Machine-learning estimates, not calculations

PtSe₂(0001)/TiSb₂(112) interface by estimated r²SCAN+rVV10 → interfacial work of separation 0.6 J/m2
K(111)/InTe(111) interface by estimated r²SCAN+rVV10 → interfacial work of separation 1.2 J/m2
Cr(110) on B-ended AlB2(0001) (aluminium diboride structure) by estimated r²SCAN+rVV10 (remark: this method has passed no lab check, and failed one on pairs that react) → interfacial work of separation 4.8 J/m2
CoB(001)/CdCl₂(0001) interface by estimated r²SCAN+rVV10 (remark: this method failed a lab check: work of separation) → interfacial work of separation 0.4 J/m2
P63mc Ru7B3(10-10) on Im-3m Ra(110) by estimated r²SCAN+rVV10 → interfacial work of separation 2.4 J/m2
Ti₃Al(101̄0)/K₂PtS₂(011) interface by estimated r²SCAN+rVV10 (remark: this method failed a lab check: work of separation) → interfacial work of separation 1.3 J/m2
TiGa₃(112)/Ti(0001) interface by estimated r²SCAN+rVV10 → interfacial work of separation 4 J/m2
YSi(111)/ZrRh₃(100) interface by estimated r²SCAN+rVV10 → interfacial work of separation 4.2 J/m2
Pd(111) deposited on ZnTiO₃(0001) by estimated r²SCAN+rVV10 (remark: this method failed a lab check: a work of adhesion's change between two substrates) → interfacial work of separation 1.3 J/m2
P6/mmm YCo5(0001) on Pmmn Cu3Al(001) by estimated r²SCAN+rVV10 → interfacial work of separation 3.8 J/m2
SrCaSi(001)/RbSmS₂(0001) interface by estimated r²SCAN+rVV10 → interfacial work of separation 0.7 J/m2
Na₂Te(110)/RbHoSe₂(101̄4) interface by estimated r²SCAN+rVV10 → interfacial work of separation 0.4 J/m2
R-3m Y2C(10-14) on Cmce Ga(100) by estimated r²SCAN+rVV10 → interfacial work of separation 2.1 J/m2
Fm-3m SrO(100) on Pm-3m BaZrO3(100) by estimated r²SCAN+rVV10 → interfacial work of separation 1.3 J/m2
P6/mmm YB2(10-11) on P63/mmc MoTe2(0001) by estimated r²SCAN+rVV10 (remark: this method failed a lab check: work of separation) → interfacial work of separation 0.8 J/m2
Co₂FeAl(100)/Bi₂O₂Se(112) interface by estimated r²SCAN+rVV10 (remark: this method failed a lab check: work of separation) → interfacial work of separation 1.8 J/m2
cubic NbN(100)/ScAs(100) interface by estimated r²SCAN+rVV10 → interfacial work of separation 1.3 J/m2
C2/c ZnSiO3(100) on Pnma BeAl2O4(100) by estimated r²SCAN+rVV10 → interfacial work of separation 2.8 J/m2
AuSn₄(001)/AlB₂(101̄1) interface by estimated r²SCAN+rVV10 → interfacial work of separation 1.1 J/m2
TiSi₂(021) [Cmcm]/hexagonal Si₃N₄(101̄0) interface by estimated r²SCAN+rVV10 (remark: this method failed a lab check: work of separation) → interfacial work of separation 2 J/m2
NdSb(100)/NaBr(100) interface by estimated r²SCAN+rVV10 (remark: this method failed a lab check: work of separation) → interfacial work of separation 0.3 J/m2
Im-3m Na(110) on Fm-3m PaN(111) by estimated r²SCAN+rVV10 → interfacial work of separation 1.2 J/m2
Tl(101̄0)/α-W(110) interface by estimated r²SCAN+rVV10 → interfacial work of separation 2.2 J/m2
Zr₅Te₄(110)/RhSi(110) interface by estimated r²SCAN+rVV10 → interfacial work of separation 1.3 J/m2